These calculated values have been blurred a little, so none is exact.

Estimated Schottky barrier height for holes for MgAg(100) deposited on Y2Ge2O7(001) (remark: this method failed a lab check: a barrier's change between two metals on one substrate) (approximate r2SCAN+rVV10 with HSE06 band edges): about 5.82 eV.
Our approximate r2SCAN meta-GGA estimate of the E(d = 4.5 Å) − E(nearest pair) for q = +3 (lowest found) for N-site F paired with N-site O in gallium mononitride is -0.37 eV.
If approximate r2SCAN meta-GGA is used for Te substituting for Ge or Si at the Si0.75Ge0.25/Si(110) heterointerface (1.19 x 10^14 cm^-2) (remark: the alloy is an ordered stand-in), the resulting ΔE for impurity transfer (bulk Si → bulk Si0.75Ge0.25) is 0.0 eV.
For the ε(2+/1+) − Ev for an oxygen divacancy in cassiterite (tin(IV) oxide) (remark: at or just beyond a band edge in HSE06), the approximate HSE06 hybrid DFT value is 2.42 eV.
Modelling Zn migration by the vacancy mechanism in Nb (Im-3m, bcc, on Nb's site, paired with a vacancy of Nb) with approximate r2SCAN meta-GGA, one finds that the diffusion activation energy is about 2.84 eV.
Approximate r2SCAN meta-GGA vacancy–solute binding energy (positive values indicate attraction) for diffusion of Cu-site Ru via Cu vacancies in copper: about 0.08 eV.
For the Ec(LaOBr) - Ec(PtSe2) for the LaOBr/PtSe2 vdW heterojunction, the approximate r2SCAN+rVV10 with HSE06 band edges value is about 1.46 eV.
In this work, the work of interfacial separation for the Ba3Nb2O8(0001)/AlInN2(100) [wurtzite (11-20)] interface at the approximate r2SCAN+rVV10 level is 1.50 J/m2.
Approximate HSE06 hybrid DFT puts the energy of an interstitial at the interface relative to the main interface site for the Si0.5Ge0.5/Si(110) heterojunction with F incorporated interstitially at the interface (1.19 x 10^14 cm^-2) (remark: the alloy is an ordered stand-in) at about 0.00 eV.
For sample 4 of the contact of amorphous Ti0.62(Si,Ge)0.38 on Si0.5Ge0.5 with Ge replaced by S at plane 3, site 3 (3 Ge and 1 Si neighbours), approximate r2SCAN (Ansatz, on VASP's structure, k points: 4) gives the E_seg relative to the bulk as about -1.1 eV.
What does approximate HSE06 hybrid DFT give for the Ec − ε(1+/0) of Zn-site Ag paired with a vacant Zn site in zinc monoxide? 2.44 eV.
We report the approximate r2SCAN meta-GGA ε(1-/2-) − Ev for Ga-site Mg paired with Ga-site Zn in monoclinic gallium sesquioxide as about 0.87 eV.
Applied to diffusion of Al-site vanadium via Al vacancies in aluminium, approximate r2SCAN meta-GGA gives the single-vacancy formation energy as about 0.49 eV.
